# Approximate values from a learned model (not simulated directly)

We ran ML-r²SCAN+rVV10 with HSE06 band edges on a tetragonal dititanium nitride (210)/tetragonal Si3Ge (112) [diamond structure (110)] stack (remark: this method failed a lab check) and found that its hole barrier is 0.37 eV.
When a cubic AuZn (110)/triclinic HZO (110) [baddeleyite (110)] stack, fit 2 is calculated with ML-r²SCAN+rVV10 with HSE06 band edges (remark: this method failed a lab check), the hole barrier is 3.59 eV.
When an orthorhombic copper diselenide (010)/cubic strontium titanate (100) stack is calculated with ML-r²SCAN+rVV10 with HSE06 band edges (remark: this method failed a lab check), the hole barrier is 1.43 eV.
We ran ML-r²SCAN+rVV10 with HSE06 band edges on P4/mmm FePt(001) on Fd-3m La2Sn2O7(100) (remark: this method failed a lab check) and found that its hole barrier is 3.69 eV.